A fitted model's guesses (not calculations)

[ML-r²SCAN+rVV10] YAgPoO (space group Fddd), (010) surface: VBM depth below vacuum = 4.41 eV